According to ML-r²SCAN+rVV10, a film of body-centered cubic Na(110) on orthorhombic CrB(010) has a contact potential difference of -1.6 eV.

At the ML-r2SCAN level, RhV2Ti in Fm-3m shows a Curie–Weiss θ of -250 K.

According to ML-r2SCAN, Zn2AgHf in I-4m2 has a reflectance at the dip minimum of 41 %.

At the ML-HSE06 + SOC level, the junction between Al0.75In0.25N and Zn0.625Mg0.375O, coherently strained to (0001)-oriented GaN shows a predicted E_g(In0.25Al0.75N) of 3.4 eV.